These calculated values have been blurred a little, so none is exact

With approximate HSE06, we obtain for a complex of Hf substituting for Al and Hf substituting for Al in α-Al₂O₃ [R-3c, #167] (remark: some electrons of Hf_Al–Hf_Al(-3) may be the host's own; some electrons of Hf_Al(-2) may be the host's own) an Eb (> 0 is attractive) for Hf_{Al}²⁻ + Hf_{Al}⁻ ⇌ (Hf_{Al}–Hf_{Al})³⁻ of 2.41 eV.